# Machine-learning estimates (not first-principles results)

formula; space group; system; method; E_f [eV]
OsAcSb₃; Pbcm, orthorhombic; neutral actinium vacancy, Ac-rich; ML-r2SCAN; 4.4
Mo₂Ga₃S₇; P6̄, hexagonal; neutral sulfur vacancy, S-rich; ML-r2SCAN+rVV10; 2.9
Y; C2/m, monoclinic; neutral yttrium vacancy, Y-rich; ML-r2SCAN+rVV10; 2.0
MoCaSr₂O₆; Fm3̄m, cubic; neutral strontium vacancy, Sr-rich; ML-r2SCAN; 8.5
Ir₆Sr₇O₁₉; C2/m, monoclinic; neutral iridium vacancy, Ir-rich; ML-r2SCAN; 0.8
CrSc₃Ni₂O₈; R3̄m, rhombohedral; neutral oxygen vacancy, O-rich; ML-r2SCAN; 5.5
Co₂SrAs₂; I4/mmm, tetragonal; neutral strontium vacancy, Sr-rich; ML-r2SCAN; 2.9
PaCsO₃; Pm3̄m, cubic; neutral oxygen vacancy, O-rich; ML-r2SCAN; 6.4
Cr2TiC; P63/mmc; neutral Ti vacancy, Ti-rich; ML-PBEsol; 4.3
ZnTaLaSr₃O₈; P4/mbm, tetragonal; neutral strontium vacancy, Sr-rich; ML-r2SCAN; 7.2
YCaSrCsTe₄; R3m, rhombohedral; neutral tellurium vacancy, Te-rich; ML-r2SCAN+rVV10; 4.4
Ir₂SiO₅; P1̄, triclinic; neutral oxygen vacancy, O-rich; ML-r2SCAN; 3.6
Co₈Zr₇; P1̄, triclinic; neutral cobalt vacancy, Co-rich; ML-r2SCAN; 1.2
CrFeAl4; P4/mmm; neutral Cr vacancy, Cr-rich; ML-r2SCAN; 1.1
RbBaNbO4; Pnma; neutral O vacancy, O-rich; ML-HSE06; 5.7
V; Im-3m; neutral V vacancy, V-rich; ML-r2SCAN; 2.7
Tc₃GdBa₄O₁₂; R3̄, rhombohedral; neutral technetium vacancy, Tc-rich; ML-r2SCAN; 3.5
Na₃SbO₄; P2/c, monoclinic; neutral sodium vacancy, Na-rich; ML-r2SCAN; 4.4
Sr₄As₂S; I4̄2d, tetragonal; neutral sulfur vacancy, S-rich; ML-r2SCAN; 5.2
CsY₂Se; Cmcm, orthorhombic; neutral cesium vacancy, Cs-rich; ML-r2SCAN+rVV10; 1.2
Sn₂Mg₂As₃P; C2, monoclinic; neutral arsenic vacancy, As-rich; ML-r2SCAN; 2.2
Pd₂CaSi₂; I4/mmm, tetragonal; neutral palladium vacancy, Pd-rich; ML-r2SCAN; 2.0
V₂CuSrO₇; Pnma, orthorhombic; neutral strontium vacancy, Sr-rich; ML-r2SCAN; 10.1
SnDyO₃Cl; C2/m, monoclinic; neutral chlorine vacancy, Cl-rich; ML-r2SCAN; 4.2